compound, symmetry, functional, G [GPa]
CrCu2O4, "I4_1/a, tetragonal", ML-GGA-PBEsol, 40.5
CaPtAuIn2, "P4/nmm, tetragonal", ML-r²SCAN, 14.9